# Output of a DFT surrogate

With ML-HSE, we obtain for Nd3O7As (R3m) a high-frequency dielectric constant ε∞ of 3.4.
With ML-r²SCAN, we obtain for Al6Pt3Ca(001) (P2_1/m) a specific surface energy of 1.2 J/m^2.
Calculations on zirconium substituting for lanthanum in AgLaSrSe2S (Cmcm) with ML-HSE (remark: further charges may be stable) yield an ε(1+/0) − Ev of 1.9 eV.
Calculations on non-crystalline tantalum hafnium aluminum oxide (Ta0.67Hf0.22Al0.11O2.28) with ML-r²SCAN with HSE06's shift (remark: a learned potential made the glass; this method failed a lab check) yield an estimated Tauc-plot optical bandgap of 4.8 eV.
Calculations on non-crystalline SiMgON (36.7 at.% Si, 7.5 at.% Mg, 5.6 at.% O and 50.2 at.% N) with ML-r²SCAN+rVV10 (remark: a learned potential made the glass) yield an energy of formation of -1.3 eV/atom.
Calculations on GaCl3 (R-3) with ML-r²SCAN+rVV10 yield an estimated energy gap of 4.3 eV.
Calculations on a film of amorphous TlGaO3 on InGaAs2 with ML-r²SCAN with hybrid band edges (remark: a learned potential made the glass; this method failed a lab check) yield an electron tunneling barrier of 0.9 eV.
Calculations on Zn5YSr6 (Cmmm) with ML-r²SCAN yield a bulk modulus K of 27 GPa.
Calculations on the Hf5Si3/InGaP2(001) interface with ML-r²SCAN yield a specific interfacial energy of 0.0 J/m^2.
Calculations on ZnBeAuCu2 (I4mm) with ML-r²SCAN yield a direction-averaged coefficient of linear thermal expansion (CLTE) at 300 K of 16 ppm/°C.
With ML-r²SCAN+rVV10, we obtain for Mg4TeS3 (Pm-3m) a direction-averaged coefficient of linear thermal expansion (CLTE) at 300 K of 17 ppm/°C.
With ML-HSE06 + spin-orbit coupling, we obtain for the In0.25Ga0.75As0.25Sb0.75/AlAsSb (50% Sb) heterojunction on In0.5Al0.5Sb(001) (remark: this method failed a lab check) a ΔEv (In0.25Ga0.75As0.25Sb0.75 relative to AlAs0.5Sb0.5) of 0.4 eV.